Compound & Space group & Theory & Estimated band gap [eV] \\
\hline
NiSe & P63/mmc & ML-HSE06 & 0.76 \\
Zn8Cr7OsO32 & P1 & ML-G0W0 with spin-orbit coupling & 2.25 \\
tetragonal Rb2AlF5 & No. 123 & ML-HSE06 & 8.43 \\
monoclinic ZrMnZn2P2S9 & No. 15 & ML-DD-r2SCANH with spin-orbit coupling & 2.56 \\